Machine-learning estimates, not calculations

Within estimated HSE06, a complex of Al on the Hf site and Be substituting for Hf in HfZrO4 (Pc) (an ordered alloy) (remark: shallow levels aren't counted) is found to have a -1/-3 transition level relative to the CBM (downward) of 3.77 eV.
Within ML-estimated HSE06, one Re atom in place of a host Zr atom in the first coordination shell of the O_i defect in monoclinic ZrO2 (remark: shallow levels aren't counted) is found to have a +3/+1 transition level relative to the CBM (downward) of 3.49 eV.
A nearest-neighbor pair of W at a Hf site and C at an O site in polar orthorhombic HfO2 was studied in ML-predicted HSE06 (remark: shallow levels aren't counted), where its +8/+6 transition level relative to the CBM (downward) equals 4.48 eV.